ML estimates for materials that may not exist (not calculations)

We ran ML-r2SCAN+D3 on amorphous As56Sb15S29 (remark: a learned potential made the glass) and found that its formation energy is 0.03 eV/atom.